| formula | symmetry | method | tensile modulus [GPa] |
|---|---|---|---|
| tetragonal IrScY | P4/nmm | ML-DFT (r2SCAN) | 36 |
| Fr2KZnF6 | Fm-3m | ML-r²SCAN+D4 | 45 |
| tetragonal PdZr₂Hf₂ | I4/mmm | ML-DFT (r2SCAN) | 130 |
| orthorhombic LaNaSeS | Pnma | ML-r²SCAN+rVV10 | 60 |